A fitted model's guesses for known or invented materials (not simulated directly)

formula; space group; theory; formation enthalpy [eV/atom]
B15 Co5 Ir18 Sn12; P63mc, no. 186; ML-r2SCAN; -0.24